Estimates for ideal, clean interfaces

Crystal  Theory  Remark  Ideal work of separation [J m⁻²]
film of Sr(111) on C49-type HfSi2(101)  ML-estimated r²SCAN+rVV10  this method has passed no lab check, and failed one on pairs that react  1.83